Machine-learning estimates:

PbClInS<sub>3</sub> (space group P2<sub>1</sub>/m) / ML-r2SCAN meta-GGA / effective mass of electrons: 0.5 m_e